ML-DFT (PBEsol) predicts that orthorhombic LaRu₂SbN in Cmcm, no. 63 has an elastic shear modulus of 61 GPa.
ML-DFT (r2SCAN) gives trigonal Ac₂O₂(PbN₂) in P-3m1, no. 164 an effective mass of holes of 1.7 m₀.
ML-r2SCAN+rVV10 predicts that monoclinic ordered NTe₀.₇₅S₀.₂₅ in P2/c, no. 13 has an effective mass of holes of 0.6 m₀.
ML-DFT (r2SCAN) predicts that hexagonal SrCu₅ intermetallic in P6/mmm, no. 191 (remark: without LO-TO splitting) has a highest optical phonon frequency at Γ of 242 cm-1.